Estimated by a model fitted to DFT

According to ML-HSE06, the C_O-V_Zn pair in wurtzite ZnO has a pair binding energy for a Fermi level at mid-gap of 3.49 eV.

According to ML-HSE06, Nb on Hf's site next to Si on Hf's site in hafnon, HfSiO4 has a binding energy (positive if they attract) (Nb_Hf(-1) + Si_Hf(-1) → Nb_Hf–Si_Hf(-2)) of 0.29 eV.

At the surrogate HSE06 level, an yttrium atom occupying a gallium site paired with a hydrogen interstitial in wurtzite GaN shows a binding energy of the pair in charge state +1 of 0.54 eV.

At the ML-HSE06 level, a chlorine atom occupying an arsenic site next to yttrium in place of one gallium atom in zinc-blende GaAs in F-43m (remark: shallow levels aren't counted) shows a transition level above valence band (+1/0) of 0.92 eV.

According to ML-HSE06, one Lu atom in place of a host Al atom next to the C-on-Al substitution in alpha-Al2O3 has a binding energy of the -1 complex of 0.75 eV.

According to estimated r2SCAN, Li migration by the interstitial mechanism in InGaAs2 in P-4m2 (ordered zinc-blende, charge +1) has a migration barrier of 0.49 eV.

According to estimated HSE06, Sn(Zn) diffusing via V(Zn) carrying total charge 0 in zinc-blende ZnSe has a migration barrier of 1.68 eV.

According to surrogate HSE06, the Mo_Hf-Li_i complex in polar orthorhombic HfO2 has a complex binding energy for total charge -1 of 0.85 eV.

According to ML-HSE06, Ga on Si's site next to Sb on C's site in 4H-SiC has a complex binding energy, Ga_Si(0) + Sb_C(+2) → Ga_Si–Sb_C(+2) of 1.16 eV.

According to ML-HSE06, Mg on Sc's site next to Ti on Sc's site in bixbyite Sc2O3 (remark: shallow levels aren't counted) has a ε(0/-1) referenced to the valence band edge of 4.29 eV.

At the ML-predicted HSE06 level, Ti substituting for Ce and one K atom in an interstitial position on neighbouring sites in cubic CeO2 shows a Fermi-level-dependent binding energy at mid-gap of 0.56 eV.

According to estimated HSE06, diffusing Na interstitials [+1] in rock-salt MgO has a migration barrier of 1.07 eV.

According to ML-predicted HSE06, a Zn atom occupying an Y site paired with a vacant O site in cubic Y2O3 in Ia-3 (remark: shallow levels aren't counted) has a +2/+1 charge-state transition energy above the VBM of 0.64 eV.

At the estimated HSE06 level, the nearest-neighbour configuration of one Fe atom in place of a host Ti atom and a single Si atom replacing Sr in tetragonal SrTiO3 in I4/mcm (remark: shallow levels aren't counted) shows a transition level above valence band (+3/+2) of 0.77 eV.

At the surrogate r2SCAN level, the 0 state of mobile interstitial Pt in CaF2 in Fm-3m (fluorite-type) shows a migration energy of 1.18 eV.

At the ML-predicted HSE06 level, a Zr_Si substitution beside C replacing a Si atom in β-Si3N4 in P63/m shows a neutral complex dissociation energy of 0.73 eV.

At the ML-estimated HSE06 level, Hf on Ga's site next to Mn on Ga's site in β-Ga2O3 shows a binding energy (positive if they attract) (Hf_Ga(+1) + Mn_Ga(+1) → Hf_Ga–Mn_Ga(+2)) of -0.26 eV.

At the estimated r2SCAN level, mobile interstitial Fe in charge state +2 in Si in Fd-3m (diamond-cubic) shows a diffusion barrier of 0.81 eV.

At the ML-predicted HSE06 level, a nearest-neighbor pair of interstitial N and interstitial Cr in HfZrO4 in Pc (an ordered alloy) shows a binding energy for all-neutral constituents of 2.07 eV.

At the surrogate HSE06 level, I in interstitial configuration, q = +1 in zinc-blende InP shows an energy barrier for diffusion (excluding formation) of 1.12 eV.

At the ML-predicted r2SCAN level, Cr_C with a neighbouring V_C with charge +1 in C (diamond-cubic) shows a migration barrier of 8.11 eV.

At the surrogate HSE06 level, the Cu_W-Cu_i complex in 2H-WS2 in P63/mmc shows a complex binding energy for total charge -1 of 1.46 eV.

At the ML-estimated HSE06 level, the Ca_Cu-P_Cu pair in cuprite Cu2O shows a binding energy, neutral complex from neutral partners of 0.63 eV.

According to ML-HSE06, W on the In sublattice and a single F interstitial on neighbouring sites in crystalline InGaZnO4, with Ga and Zn ordered in rows has a neutral binding energy of 2.68 eV.